Learned estimates of DFT results for materials that may not exist (not first-principles results)

[ML-r²SCANh] Ga2Al3As5 (Imm2): static k value = 10.8
[an ML model of a dielectric-dependent hybrid with spin–orbit coupling] La0.5Y0.5Al0.25Ga0.75O3/KTa0.75Nb0.25O3 on LaGaO3(001) (remark: this method failed a lab check): valence band offset Ev(first layer) − Ev(second layer) = -0.03 eV
[ML-r²SCAN+rVV10] amorphous Ge23Si20Ga8Te49 (remark: a learned potential made the glass): density ρ = 4.86 g/cc
[ML-HSE06] triclinic C₅H₆N₄ (P1̄): estimated band gap = 4.15 eV
[ML-r2SCAN] GeH4Te4O6 (C2221): modulus of rigidity (G) = 10.9 GPa
[ML-r²SCAN+rVV10 with HSE06 band edges] AuSn₄(010) on top of BaS(100) (remark: this method failed a lab check): n-type Schottky barrier height = 1.02 eV
[ML-r2SCAN] Ba2Au3Ni4Ge (P-4m2): intraband plasma frequency = 3.11 eV
[ML-r²SCAN+U] orthorhombic Ca1 F4 Mn1 (Cmc2₁), (130) surface plane, from the bulk band edges: ionization potential (IP) = 5.57 eV
[ML-HSE06] tetragonal O8 Ti2 Tm2 Zn1 (P4̄m2): ε∞ = 4.27
[ML-r²SCAN+rVV10] orthorhombic As2 Mg1 S2 Se4 Zn8 (Imm2), (132) surface plane, from the bulk band edges: ionization potential (IP) = 5.63 eV
[ML-r2SCAN] orthorhombic ordered Mg₀.₅Hg₀.₂₅Zn₀.₂₅S (Pmn2₁): estimated band gap = 2.32 eV
[ML-r2SCAN] orthorhombic Ba7 Ca6 O16 Y2 (Fmmm), for T = 300 K: isotopically pure lattice thermal conductivity = 1.96 W/(m·K)